Approximate values: calculated results with some random noise added.

[approximate r2SCAN+rVV10 with HSE06 band edges] The valence band offset (WSi2N4 relative to ZrSe3) for the ZrSe3/WSi2N4 vdW heterojunction (remark: this method failed a lab check: barrier for holes) is about 0.24 eV.
With the approximate r2SCAN+rVV10 with HSE06 band edges functional, the valence band offset (MoSSe relative to PtSTe) for the PtSTe/MoSSe vdW heterojunction (remark: this method failed a lab check: barrier for holes) works out to about -0.42 eV.
Turning to the SrFI/PtS2 vdW heterojunction (remark: this method failed a lab check: barrier for holes), the approximate r2SCAN+rVV10 with HSE06 band edges valence band offset (PtS2 relative to SrFI) amounts to about 0.77 eV.
For the valence band offset (MoS2 relative to HfS2) for the HfS2/MoS2 vdW heterojunction (remark: this method failed a lab check: barrier for holes), the approximate r2SCAN+rVV10 with HSE06 band edges value is 0.77 eV.
Q: What is the approximate r2SCAN+rVV10 with HSE06 band edges valence band offset (arsenene relative to ZnPS3) for the ZnPS3/arsenene vdW heterojunction (remark: this method failed a lab check: barrier for holes)? A: about 1.23 eV.
The value we adopt for the approximate r2SCAN+rVV10 with HSE06 band edges valence band offset (GaS relative to CH) of CH on GaS (remark: this method failed a lab check: barrier for holes) is -1.04 eV.
Next is SiH on antimonene (remark: this method failed a lab check: barrier for holes), where approximate r2SCAN+rVV10 with HSE06 band edges puts the valence band offset (antimonene relative to SiH) at 0.6 eV.
Using approximate r2SCAN+rVV10 with HSE06 band edges, we find that the valence band offset (WSi2N4 relative to WS2) for the WS2/WSi2N4 vdW heterojunction (remark: this method failed a lab check: barrier for holes) is about 0.00 eV.
Going by approximate r2SCAN+rVV10 with HSE06 band edges, the valence band offset (HfS2 relative to PtSTe) for the PtSTe/HfS2 vdW heterojunction (remark: unreliable, as it has next to no gap; this method failed a lab check: barrier for holes) should be about -1.8 eV.
With exchange and correlation described by approximate r2SCAN+rVV10 with HSE06 band edges, the valence band offset (HfNCl relative to PbI2) for the PbI2/HfNCl vdW heterojunction (remark: this method failed a lab check: barrier for holes) is about -1.0 eV.
Here the valence band offset (PtS2 relative to Mo0.25W0.75Te2) for Mo0.25W0.75Te2 on PtS2 (remark: this method failed a lab check: barrier for holes) is given by approximate r2SCAN+rVV10 with HSE06 band edges as about -2.02 eV.
For a system consisting of the PtTeS/WTeSe vdW heterojunction (remark: unreliable, as it has next to no gap; this method failed a lab check: barrier for holes), the approximate r2SCAN+rVV10 with HSE06 band edges valence band offset (WTeSe relative to PtTeS) is about 1.07 eV.
With exchange and correlation described by approximate r2SCAN+rVV10 with HSE06 band edges, the valence band offset (PtSe2 relative to PtSSe) for the PtSSe/PtSe2 vdW heterojunction (remark: this method failed a lab check: barrier for holes) is 0.41 eV.
Here the valence band offset (GeI2 relative to Bi2Se3) for the Bi2Se3/GeI2 vdW heterojunction (remark: this method failed a lab check: barrier for holes) is given by approximate r2SCAN+rVV10 with HSE06 band edges as about -0.17 eV.
The approximate r2SCAN+rVV10 with HSE06 band edges functional places the valence band offset (MoTe2 relative to Mo0.25W0.75S2) for the MoxW1−xS2 (x = 0.25)/MoTe2 vdW heterojunction (remark: this method failed a lab check: barrier for holes) at 0.57 eV.
